Estimates, from a fitted model

Right, the ML-estimated lattice thermal conductivity of TbBe2 is 22.5 W/(m K).
Right, the ML-estimated lattice thermal conductivity of ZnFeGe is 2.45 W/(m K).
Right, the ML-estimated lattice thermal conductivity of NaHoSe₂ (R3̄m, no. 166) is 4.85 W/(m K).